Surrogate-model predictions

At the ML-DFT-HSE06 level, the complex formed by Ta substituting for Hf and Cu substituting for Hf (Ta_Hf–Cu_Hf) in HZO (HfZrO₄) (Pc) (ordered alloy) (remark: shallow levels aren't counted) shows a transition level below conduction band (+2/+1) of 5.12 eV.

At the ML-DFT-HSE06 level, B on Hf's site next to C on O's site in HfO2 (Pca21) (remark: shallow levels aren't counted) shows a transition level below conduction band (+5/+3) of 3.71 eV.

At the ML-DFT-HSE06 level, the complex formed by an interstitial vanadium atom and Sc substituting for Al in 2H-aluminum nitride (remark: shallow levels aren't counted) shows a transition level below conduction band (+3/+2) of 4.18 eV.

At the estimated DFT-HSE06 level, N on O's site next to Sr on Si's site in ZrSiO4 (I41/amd) (remark: shallow levels aren't counted) shows a transition level below conduction band (+1/0) of 4.05 eV.

According to ML-predicted DFT-HSE06, the complex formed by interstitial Zn and a Zn-on-O antisite defect (Znᵢ–Zn_O) in wurtzite zinc oxide (remark: shallow levels aren't counted) has a transition level below conduction band (+2/+1) of 0.17 eV.

At the ML-DFT-HSE06 level, the complex formed by an interstitial Cl atom and Hf substituting for La (Clᵢ–Hf_La) in hexagonal lanthanum oxide (P3̄m1) (remark: shallow levels aren't counted) shows a transition level below conduction band (+2/+1) of 2.91 eV.

According to estimated DFT-HSE06, Hf on Al's site next to Nb on Al's site in alpha-Al2O3 (R-3c) (remark: shallow levels aren't counted) has a transition level below conduction band (-2/-3) of 0.12 eV.

At the ML-DFT-HSE06 level, the complex formed by an interstitial C atom and Si substituting for W (Cᵢ–Si_W) in 2H-tungsten disulfide (remark: shallow levels aren't counted) shows a transition level below conduction band (0/-1) of 0.06 eV.

At the surrogate DFT-HSE06 level, P on N's site next to Sr on Ga's site in wurtzite GaN (P63mc) (remark: shallow levels aren't counted) shows a transition level below conduction band (+4/+1) of 2.72 eV.

At the surrogate DFT-HSE06 level, the complex formed by W substituting for Zn and Na substituting for Ga (W_Zn–Na_Ga) in IGZO (InGaZnO₄) (P2/m) (ordered alloy) (remark: shallow levels aren't counted) shows a transition level below conduction band (+2/+1) of 0.83 eV.